ML estimates for possibly hypothetical materials:

Calculations on amorphous zirconium-copper-nickel-boron (61 at.% Zr, 23 at.% Cu, 9 at.% Ni and 7 at.% B) with ML-r²SCAN (remark: a learned potential made the glass; the modulus is about 15% above a fully relaxed glass's) yield an E of 77 GPa.